{"formula": "CsNdCdTe3", "sg": "Cmcm", "xc": "ML-r2SCAN", "remark": "4f levels left out", "predicted VBM–CBM gap [eV]": 1.88}
{"formula": "LaRuAl4Ge2", "sg": "P4/mmm", "xc": "ML-r2SCAN", "predicted VBM–CBM gap [eV]": 0.00}